Estimates, from a fitted model

compound | ML-estimated band gap [eV]
Cs0.99Rb0.01S2La is 3.80
SnAs2Se3S3 is 1.69
lanthanum gadolinium iron oxide LaGdFe2O6 is 2.10
lead barium titanium oxide Pb0.93Ba0.07TiO3 is 3.63
ZnSiH2CO6 is 6.04
LiTe1.79Se0.21Bi is 0.15
Sn3P2S8 is 2.36
As2Ag is 0.76